# Properties predicted by machine learning for possibly hypothetical materials

formula; symmetry; method; α_el [Å³ per formula unit]
Ba₅Ta₄O₁₅; P3̄c1, no. 165; ML-r²SCAN; 43.1
Ag₃SiF₇; Cm, no. 8; ML-r²SCAN; 13.1